Machine-learning estimates, not calculations

With ML-predicted r2SCAN+rVV10, we obtain for the YSi2(10-11) (P6/mmm)/PrMg(110) (Pm-3m) interface a work of separation of 1.98 J/m^2.
With ML-predicted r2SCAN+rVV10, we obtain for the NdHg(111) (Pm-3m)/W2C(010) (Pbcn) interface a work of separation of 3.5 J/m^2.
With ML-predicted r2SCAN+rVV10, we obtain for P-3m1 BaMg2P2(10-11) on R-3m BaNiF6(11-20) a work of separation of 2.18 J/m^2.
Calculations on the CoSi2(111) (Fm-3m)/GaN(100) (F-43m) interface with ML-predicted r2SCAN+rVV10 (remark: this method failed a lab check: work of separation) yield a work of separation of 3.82 J/m^2.
With ML-predicted r2SCAN+rVV10, we obtain for the V6Si5(010) (Ibam)/Ru7B3(10-10) (P6_3mc) interface a work of separation of 5.53 J/m^2.
Calculations on a film of Ti(0001) on LiAlO2(100) (γ-LiAlO2 type) with ML-predicted r2SCAN+rVV10 (remark: this method failed a lab check: a work of adhesion's change between two substrates) yield a work of separation of 1.28 J/m^2.
Calculations on the Na3Sb(0001) (P6_3/mmc)/BeAl2O4(100) (Pnma) interface with ML-predicted r2SCAN+rVV10 yield a work of separation of 1.69 J/m^2.
Calculations on Fm-3m Al(100) on I-42m Cu2CdSnTe4(001) with ML-predicted r2SCAN+rVV10 (remark: this method failed a lab check: work of separation) yield a work of separation of 0.92 J/m^2.
With ML-predicted r2SCAN+rVV10, we obtain for the Cu3Sn(021) (Pmmn)/Ru(10-10) (P6_3/mmc) interface a work of separation of 4.21 J/m^2.
Calculations on the Ag2SO4(011) (Fddd)/Cu3TaTe4(110) (P-43m) interface with ML-predicted r2SCAN+rVV10 yield a work of separation of 0.75 J/m^2.
With ML-predicted r2SCAN+rVV10, we obtain for a film of Rh(111) on ZnTiO3(0001) (ilmenite type) (remark: this method failed a lab check: a work of adhesion's change between two substrates) a work of separation of 1.39 J/m^2.
With ML-predicted r2SCAN+rVV10, we obtain for the Ti(10-11) (P6_3/mmc)/Ir(111) (Fm-3m) interface a work of separation of 6.33 J/m^2.
Calculations on the TiC(100) (Fm-3m)/PtCoO2(11-20) (R-3m) interface with ML-predicted r2SCAN+rVV10 yield a work of separation of 2.1 J/m^2.
With ML-predicted r2SCAN+rVV10, we obtain for I-42d CuAlS2(110) on Pm-3m Sr3BiN(110) a work of separation of 1.07 J/m^2.
Calculations on the Li2O(111) (Fm-3m)/Bi2TeO5(100) (Aem2) interface with ML-predicted r2SCAN+rVV10 yield a work of separation of 0.45 J/m^2.
With ML-predicted r2SCAN+rVV10, we obtain for the TiAl(101) (P4/mmm)/Ti6O(0001) (P-31c) interface a work of separation of 4.43 J/m^2.
With ML-predicted r2SCAN+rVV10, we obtain for the ZnGeO3(0001) (R-3)/Bi2Se3(0001) (R-3m) interface a work of separation of 0.45 J/m^2.
Calculations on the AlF3(11-20) (R-3c)/GeTe(100) (Fm-3m) interface with ML-predicted r2SCAN+rVV10 yield a work of separation of 0.23 J/m^2.
With ML-predicted r2SCAN+rVV10, we obtain for the TmTl(111) (Pm-3m)/Ba2PCl(0001) (R-3m) interface (remark: this method failed a lab check: work of separation) a work of separation of 0.93 J/m^2.
With ML-predicted r2SCAN+rVV10, we obtain for the PdGe(101) (Pnma)/Nb2B3(111) (Cmcm) interface a work of separation of 2.87 J/m^2.
Calculations on the Hf5Te4(110) (I4/m)/PrOI(001) (P4/nmm) interface with ML-predicted r2SCAN+rVV10 (remark: this method failed a lab check: work of separation) yield a work of separation of 0.26 J/m^2.
With ML-predicted r2SCAN+rVV10, we obtain for the ZnTiO3(0001) (R-3)/PrN(100) (Fm-3m) interface a work of separation of 1.46 J/m^2.
With ML-predicted r2SCAN+rVV10, we obtain for a film of Rh(111) on Ta-terminated TaN(10−11) (tungsten carbide structure) (remark: this method has passed no lab check, and failed one on pairs that react) a work of separation of 5.15 J/m^2.
Calculations on a film of Ag(111) on LaInO3(001) (orthorhombic perovskite type) with ML-predicted r2SCAN+rVV10 (remark: this method failed a lab check: a work of adhesion's change between two substrates) yield a work of separation of 0.97 J/m^2.
With ML-predicted r2SCAN+rVV10, we obtain for the Cs(100) (Im-3m)/W(100) (Im-3m) interface a work of separation of 0.85 J/m^2.
With ML-predicted r2SCAN+rVV10, we obtain for P63/mmc Zr2InN(0001) on Pm-3m ZrRh3(100) a work of separation of 5.69 J/m^2.
With ML-predicted r2SCAN+rVV10, we obtain for the Pd2B(010) (Pnnm)/Ni3P(100) (I-4) interface a work of separation of 3.08 J/m^2.
With ML-predicted r2SCAN+rVV10, we obtain for a film of Cu(001) on WO3(−101) (monoclinic tungsten trioxide type) (remark: this method failed a lab check: a work of adhesion's change between two substrates) a work of separation of 0.92 J/m^2.
Calculations on the In(001) (I4/mmm)/SrGd2O4(001) (Pnma) interface with ML-predicted r2SCAN+rVV10 (remark: this method failed a lab check: work of separation) yield a work of separation of 0.76 J/m^2.
Calculations on C2/m Nb6C5(11-1) on Im-3m Cs(110) with ML-predicted r2SCAN+rVV10 yield a work of separation of 0.99 J/m^2.
With ML-predicted r2SCAN+rVV10, we obtain for the Os(10-10) (P6_3/mmc)/Ba2BiSbO6(01-12) (R-3) interface (remark: this method failed a lab check: work of separation) a work of separation of 1.3 J/m^2.
With ML-predicted r2SCAN+rVV10, we obtain for the PtSn2(111) (Fm-3m)/TiO(20-1) (C2/m) interface a work of separation of 1.51 J/m^2.